Output of a DFT surrogate for materials that may not exist (not simulated directly)

Task: estimate the ML-r2SCAN+rVV10 result for a-Si₀.₉₃Zn₀.₀₇O₁.₅₀₁N₀.₂₈₆ (remark: a learned potential made the glass).
Answer: Young's modulus 87 GPa

Q: What does ML-r2SCAN+rVV10 give for amorphous Ge25Si10Zn35Se30 (remark: a learned potential made the glass)?
A: The Young's modulus is 59 GPa.

Q: What does ML-r²SCAN give for Ca₇₁Ge₂₉ metallic glass (remark: a learned potential made the glass; the modulus is about 15% above a fully relaxed glass's)?
A: The Young's modulus is 30 GPa.

Q: What does ML-r2SCAN+rVV10 give for a-Si₃₂C₂₇N₃₂H₉ (2.903 g/cc) (remark: a learned potential made the glass)?
A: The Young's modulus is 263 GPa.

Q: What does ML-r2SCAN+rVV10 give for a-Si₀.₆₅La₀.₃Al₀.₀₅O₁.₁₁₁N₀.₄₇₆ (remark: a learned potential made the glass)?
A: The Young's modulus is 100 GPa.

Q: What does ML-r²SCAN give for Ca₃₃Y₄₆Ti₂₁ metallic glass (remark: a learned potential made the glass; the modulus is about 15% above a fully relaxed glass's)?
A: The Young's modulus is 29 GPa.

Task: estimate the ML-r2SCAN+rVV10 result for amorphous 84.9ZnO-4.3Ga₂O₃-7.5MgO-3.2In₂O₃ (mol%) (remark: a learned potential made the glass).
Answer: Young's modulus 94 GPa

Q: What does ML-r2SCAN+rVV10 give for a-Si₃₁As₁₆Ge₄Se₄₉ (remark: a learned potential made the glass)?
A: The Young's modulus is 20 GPa.

Task: estimate the ML-r2SCAN+rVV10 result for amorphous Hf48Zr41Sc11 oxynitride with 44% N (remark: a learned potential made the glass).
Answer: Young's modulus 155 GPa

Task: estimate the ML-r2SCAN+rVV10 result for Ge₁₄Cr₅Ag₈₁ metallic glass (remark: a learned potential made the glass).
Answer: Young's modulus 56 GPa

Task: estimate the ML-r2SCAN+rVV10 result for amorphous Sc60Zr40 oxide (remark: a learned potential made the glass).
Answer: Young's modulus 141 GPa

Q: What does ML-r2SCAN+rVV10 give for amorphous 87SiO₂-13Ta₂O₅ (mol%) (remark: a learned potential made the glass)?
A: The Young's modulus is 67 GPa.

Q: What does ML-r²SCAN give for amorphous Ba54Ti28Fe13Ni5 (remark: a learned potential made the glass; the modulus is about 15% above a fully relaxed glass's)?
A: The Young's modulus is 19 GPa.

Q: What does ML-r2SCAN+rVV10 give for a-B₆₅N₃₅ (2.795 g/cc) (remark: a learned potential made the glass)?
A: The Young's modulus is 437 GPa.

Task: estimate the ML-r2SCAN+rVV10 result for a-In₃₇Hf₉Te₅₄ (remark: a learned potential made the glass).
Answer: Young's modulus 31 GPa

Task: estimate the ML-r²SCAN result for amorphous Ca54Mg46 (remark: a learned potential made the glass; the modulus is about 15% above a fully relaxed glass's).
Answer: Young's modulus 22 GPa

Task: estimate the ML-r2SCAN+rVV10 result for a-Ni₅₀Si₃₂Te₉Se₉ (remark: a learned potential made the glass).
Answer: Young's modulus 85 GPa

Q: What does ML-r2SCAN+rVV10 give for amorphous Si46Li33Ge21 oxide (remark: a learned potential made the glass)?
A: The Young's modulus is 66 GPa.

Q: What does ML-r2SCAN+rVV10 give for amorphous 35.9B₂O₃-47.3TiO₂-16.8P₂O₅ (mol%) (remark: a learned potential made the glass)?
A: The Young's modulus is 55 GPa.

Task: estimate the ML-r2SCAN+rVV10 result for a-Ge₄₉Sb₂₅S₂₆ (remark: a learned potential made the glass).
Answer: Young's modulus 46 GPa

Q: What does ML-r2SCAN+rVV10 give for amorphous Sn58Hf32Mg10 oxide (remark: a learned potential made the glass)?
A: The Young's modulus is 135 GPa.

Q: What does ML-r2SCAN+rVV10 give for amorphous 43.2Bi₂O₃-26.3Nb₂O₅-30.5GeO₂ (mol%) (remark: a learned potential made the glass)?
A: The Young's modulus is 57 GPa.

Task: estimate the ML-r2SCAN+rVV10 result for amorphous 78.8SiO₂-21.2Li₂O (mol%) (remark: a learned potential made the glass).
Answer: Young's modulus 66 GPa

Task: estimate the ML-r2SCAN+rVV10 result for amorphous P58Zr42 oxide (remark: a learned potential made the glass).
Answer: Young's modulus 69 GPa